Estimates, from a fitted model

Columns: ML-estimated bandgap [electron-volts]; ML-estimated room-temperature thermal conductivity [W/(m K)]
Na0.8Li0.2TaO3 | 4.07, 2.80
In0.95Al0.05Sb2Se4Br | 1.36, 0.60
MgCl1.16F0.84 | 8.40, 5.9
KNa2AsS4 | 3.14, 1.22
K3Cr2Ba3Se12 | 1.23, 0.85
InS0.04N0.96 [P63mc] | 1.04, 44.5
Rb2Ag3SbSe4S | 1.61, 0.288
SrYbCuTe3 | 1.16, 0.94
Al0.9In0.1N | 4.96, 18.9
TmBiP2O8 | 4.38, 2.06
Bi0.93Na0.07FeO3 | 2.20, 3.26
Sn0.08Ge0.92Se [#62] | 1.11, 1.18
Zr4Sn2O9F2 | 3.36, 2.41
DyPSe4 | 1.90, 1.68
Ba2TiTc4O18 | 2.57, 1.55
Sr2IF3 [#63] | 6.44, 1.94
VTi0.08Ce0.92O4 | 1.84, 2.84
RbLu0.98Eu0.02S2 | 3.98, 2.50
CsZr1.2W0.8O6 | 3.59, 1.67
CsBaPS4 | 3.96, 0.83
BaCa4Au2O8 | 2.48, 2.31
Cd0.2Hg0.8S [#216] | 0.92, 1.04
Te0.9Au0.1Se3 | 1.31, 0.95
Sr2.91Ba0.09InP3 | 1.32, 1.35
K2La2V2S9 | 1.66, 1.11
Ce5P2S9Cl3 | 2.42, 1.13
GeS0.8Se0.2 [#62] | 1.48, 1.51
AlP0.4Si0.6S4 | 3.48, 2.43
RbSn0.12Ge0.88Cl3 [R3m] | 3.31, 0.495
ZnGeP1.8As0.2 | 1.90, 15.4
Cl0.85O0.15 | 3.07, 1.17
Ti2In2O7 [Fd-3m] | 3.41, 2.18